Estimates for ideal, clean interfaces

ML-r2SCAN+rVV10 gives Fm-3m Co2FeAl(110) on P6/mmm NbAu2(11-20) a work of separation of 4.23 J/m².
ML-r2SCAN+rVV10 gives CuAu3(110)/WTe2(001) a work of separation of 1 J/m².
ML-r2SCAN+rVV10 gives ZnGa2Te4(100)/LiAlSi(100) a work of separation of 1.94 J/m².
ML-r2SCAN+rVV10 gives Mo3Si(100)/TaMoN(001) a work of separation of 2.29 J/m².
ML-r2SCAN+rVV10 predicts that YSi(001)/NiSi(001) has a work of separation of 2.71 J/m².
ML-r2SCAN+rVV10 predicts that Fm-3m NdTe(100) on R-3m Sb2Te3(0001) (remark: this method failed a lab check: work of separation) has a work of separation of 0.6 J/m².
ML-r2SCAN+rVV10 gives monoclinic Ga2O3(100)/Sr3Sn2O7(100) a work of separation of 0.87 J/m².
ML-r2SCAN+rVV10 predicts that Fm-3m ZrO2(110) on Pnma NaMgF3(010) has a work of separation of 1.26 J/m².
ML-r2SCAN+rVV10 gives NiSb2(010)/Pt(111) a work of separation of 2.43 J/m².
ML-r2SCAN+rVV10 gives Zr2InN(0001)/Ru(10-10) a work of separation of 5.34 J/m².
ML-r2SCAN+rVV10 predicts that F-43m CdS(110) on I4/m Ba2CaWO6(001) has a work of separation of 0.9 J/m².
ML-r2SCAN+rVV10 predicts that Pnma NiSi(011) on P6/mmm CoSn(10-10) has a work of separation of 3.19 J/m².
ML-r2SCAN+rVV10 predicts that CrCl3(0001)/FeAs2(010) has a work of separation of 0.28 J/m².
ML-r2SCAN+rVV10 gives P-3m1 Ho2O2Se(0001) on F-43m BAs(111)A a work of separation of 2.14 J/m².
ML-r2SCAN+rVV10 predicts that Rh2S3(010)/MgRh2O4(110) has a work of separation of 2.18 J/m².
ML-r2SCAN+rVV10 gives LaSn3(110)/hexagonal Co(0001) a work of separation of 2.44 J/m².
ML-r2SCAN+rVV10 gives Sb2Te(0001)/CoSi(100) a work of separation of 1.19 J/m².
ML-r2SCAN+rVV10 predicts that Ti5Al2C3(0001)/GeF2(100) (remark: this method failed a lab check: work of separation) has a work of separation of 2.86 J/m².
ML-r2SCAN+rVV10 gives hexagonal MoS2(0001)/KNdTe2(0001) a work of separation of 0.29 J/m².
ML-r2SCAN+rVV10 predicts that LiGa(111)/V8N(100) has a work of separation of 2.79 J/m².
ML-r2SCAN+rVV10 gives Fm-3m InTe(110) on P213 CoSi(110) a work of separation of 1.44 J/m².
ML-r2SCAN+rVV10 predicts that trigonal SiO2(10-10)/LiCoO2(0001) has a work of separation of 1.42 J/m².
ML-r2SCAN+rVV10 predicts that Fd-3m HfMo2(111) on R-3m NaScO2(0001) (remark: this method failed a lab check: work of separation) has a work of separation of 1.62 J/m².
ML-r2SCAN+rVV10 predicts that Fd-3m HfMo2(100) on Ibam Na3AgO2(001) (remark: this method failed a lab check: work of separation) has a work of separation of 2.49 J/m².
ML-r2SCAN+rVV10 gives Pnma PtGe(001) on P212121 BaSiO3(001) (remark: this method failed a lab check: work of separation) a work of separation of 0.98 J/m².
ML-r2SCAN+rVV10 gives FePt(101)/PtSn(10-10) a work of separation of 2.2 J/m².
ML-r2SCAN+rVV10 gives TiO(201)/LaCuOSe(100) (remark: this method failed a lab check: work of separation) a work of separation of 1.97 J/m².
ML-r2SCAN+rVV10 gives an Y(0001) coating on YVO4(110) (remark: this method failed a lab check: a work of adhesion's change between two substrates) a work of separation of 2.17 J/m².
ML-r2SCAN+rVV10 predicts that P63/mmc Ti(10-11) on R-3 CaSnO3(01-12) (remark: this method failed a lab check: work of separation) has a work of separation of 3.31 J/m².
ML-r2SCAN+rVV10 predicts that Pnnm CrB4(101) on Fm-3m Co(100) has a work of separation of 4.29 J/m².
ML-r2SCAN+rVV10 gives Nb5B6(010)/TbAs(100) a work of separation of 2.55 J/m².
ML-r2SCAN+rVV10 predicts that P63/m Nb3S4(10-10) on R3m BaTiO3(11-20) (remark: this method failed a lab check: work of separation) has a work of separation of 1.37 J/m².